Machine-learning estimates, not calculations

Within ML-estimated HSE06, P in place of one O atom beside Hf substituting for Si in Si2N2O [Cmc21] is found to have a binding energy of the -1 complex of 0.07 eV.